Rough figures, taken from calculations and perturbed at random

An Al_Hf substitution next to a Mg atom occupying a Hf site in monoclinic HfO2 was studied in approximate HSE06 (remark: the host may rearrange around Al_Hf–Mg_Hf(-1)), where its binding energy (positive if they attract) (Al_Hf(-1) + Mg_Hf(0) → Al_Hf–Mg_Hf(-1)) equals 0.96 eV.
Within approximate HSE06, a single S atom replacing C with the P-on-C substitution as its nearest neighbour in 4H-SiC is found to have a binding energy with the Fermi level at the valence band's top of -0.94 eV.
A complex of Bi replacing a Si atom and Pt substituting for Si in diamond cubic Si (space group Fd-3m) was studied in approximate HSE06, where its charge-neutral pair binding energy equals 1.04 eV.
The N_O-Sr_Zr complex in monoclinic ZrO2 (space group P21/c) was studied in approximate HSE06, where its binding energy at E_F = mid-gap equals -0.94 eV.